Surrogate-model predictions

At the ML-estimated r²SCAN+rVV10 level, hexagonal niobium digermanide (10-10) on monoclinic barium bismuthate (010) (remark: this method failed a lab check: work of separation) shows an interfacial work of separation of 2.81 J/m^2. According to ML-estimated r²SCAN+rVV10, the interface between indium(101) and barium oxide (110) (rock salt type) (remark: this method failed a lab check: a work of adhesion's change between two substrates) has an interfacial work of separation of 1.05 J/m^2. At the ML-estimated r²SCAN+rVV10 level, cubic zirconium carbide (100) on cubic tantalum carbide (100) shows an interfacial work of separation of 1.39 J/m^2. According to ML-estimated r²SCAN+rVV10, hexagonal zirconium monotelluride (10-10) on tetragonal neodymium oxychloride (001) (remark: this method failed a lab check: work of separation) has an interfacial work of separation of 0.23 J/m^2. According to ML-estimated r²SCAN+rVV10, orthorhombic iron diselenide (001) on rhombohedral potassium bismuth sulfide (11-20) has an interfacial work of separation of 0.5 J/m^2. According to ML-estimated r²SCAN+rVV10, cubic cadmium telluride (100) on orthorhombic Ca3SiO(100) has an interfacial work of separation of 1.26 J/m^2. At the ML-estimated r²SCAN+rVV10 level, the interface between molybdenum(110) and magnesium fluoride (100) (rutile type) (remark: this method failed a lab check: a work of adhesion's change between two substrates) shows an interfacial work of separation of 0.62 J/m^2. According to ML-estimated r²SCAN+rVV10, tetragonal Gd2BiO2(103) on cubic HoHg(111) has an interfacial work of separation of 1.91 J/m^2. At the ML-estimated r²SCAN+rVV10 level, tetragonal dimolybdenum boride (211) on cubic platinum(111) shows an interfacial work of separation of 5.03 J/m^2. According to ML-estimated r²SCAN+rVV10, orthorhombic SrCaSn(100) on cubic lithium telluride (110) has an interfacial work of separation of 0.69 J/m^2. According to ML-estimated r²SCAN+rVV10, the interface between titanium nitride (001) and Sr-terminated strontium molybdate(IV) (001) (cubic perovskite type) (remark: this method has passed no lab check, and failed one on pairs that react) has an interfacial work of separation of 0.91 J/m^2. At the ML-estimated r²SCAN+rVV10 level, hexagonal indium nitride (10-10) on orthorhombic Gd3GaO6(110) shows an interfacial work of separation of 1.6 J/m^2. According to ML-estimated r²SCAN+rVV10, monoclinic hafnium tritelluride (001) on tetragonal tungsten disilicide (001) has an interfacial work of separation of 0.91 J/m^2. At the ML-estimated r²SCAN+rVV10 level, the interface between niobium(110) and hafnium disilicide (101) (C49 type) (remark: this method has passed no lab check, and failed one on pairs that react) shows an interfacial work of separation of 3.86 J/m^2. According to ML-estimated r²SCAN+rVV10, cubic TbZn(100) on cubic sodium chloride (100) (remark: this method failed a lab check: work of separation) has an interfacial work of separation of 0.49 J/m^2. At the ML-estimated r²SCAN+rVV10 level, cubic lanthanum tristannide (100) on hexagonal vanadium diboride (10-12) shows an interfacial work of separation of 2.61 J/m^2. According to ML-estimated r²SCAN+rVV10, rhombohedral boron subphosphide (10-11) on orthorhombic disilicon dinitride oxide (110) has an interfacial work of separation of 2.07 J/m^2. At the ML-estimated r²SCAN+rVV10 level, cubic iron disulfide (100) on orthorhombic strontium hafnate (010) shows an interfacial work of separation of 0.67 J/m^2. At the ML-estimated r²SCAN+rVV10 level, hexagonal Zr5Ge3(10-10) on orthorhombic platinum dioxide (010) (remark: this method failed a lab check: work of separation) shows an interfacial work of separation of 5.9 J/m^2. According to ML-estimated r²SCAN+rVV10, Pnma GdGaO3(100) on Pa-3 RuS2(100) has an interfacial work of separation of 1.08 J/m^2. At the ML-estimated r²SCAN+rVV10 level, cubic ZrRh3(100) on tetragonal silver aluminum sulfide (110) (remark: this method failed a lab check: work of separation) shows an interfacial work of separation of 2.33 J/m^2. At the ML-estimated r²SCAN+rVV10 level, tetragonal dititanium nitride (111) on tetragonal iron platinum (101) shows an interfacial work of separation of 4.16 J/m^2. According to ML-estimated r²SCAN+rVV10, the interface between hafnium(0001) and Al-terminated Nb2AlC(0001) (211 MAX type) (remark: this method has passed no lab check, and failed one on pairs that react) has an interfacial work of separation of 3.75 J/m^2. At the ML-estimated r²SCAN+rVV10 level, Fm-3m K2S(110) on Pnma YCrO3(100) shows an interfacial work of separation of 1.26 J/m^2.